Estimated by a model fitted to DFT

{"compound": "Th (111) on a ZrS (001) substrate", "method": "surrogate r2SCAN+rVV10", "interfacial work of separation [J m⁻²]": 1.6}
{"compound": "P63/mmc Zn(0001) on Cmcm InBr(010)", "method": "surrogate r2SCAN+rVV10", "remark": "this method failed a lab check: work of separation", "interfacial work of separation [J m⁻²]": 0.5}
{"compound": "C2/m TaSb2(10-1) on Fd-3m PrPt2(111)", "method": "surrogate r2SCAN+rVV10", "interfacial work of separation [J m⁻²]": 2.3}
{"compound": "LaRu2 (110) on an AuSn (0001) substrate", "method": "surrogate r2SCAN+rVV10", "interfacial work of separation [J m⁻²]": 3}